Estimates, from a fitted model

# ML-estimated melting point [kelvins]; ML-estimated Debye temperature [K]
ZnTb7 = 1305 168
mercury dihydride (HgH2) = 302 134
CdSr2Se3 = 1493 219
Li8I3NCl2 = 853 260
FeO3 = 441 261
RhNi3Co3Ca3 = 1183 301
Zr2Ba7 = 911 110
FBr = 250 144
Ag2SiPr2S6 = 1393 261
As2Fe3 = 1236 310
PdCrGe = 1246 272
Co2SbBr7 = 561 129
Tm3Al5 = 1637 363
Gd2Te5O13 = 1232 286
AgSn2As3Se12 = 720 170
CaTe2 = 1377 217
Cu6EuSb2P3 = 1126 247
In2BaGeTe6 = 981 157
I2O7 = 465 275
Li4Sr4Cs2NCl11 = 918 236
SmCsCl4 = 1003 165
Ca0.3Sr0.7F2 = 1590 401
Pd5Ga = 1442 287
NdTl3Br6 = 747 117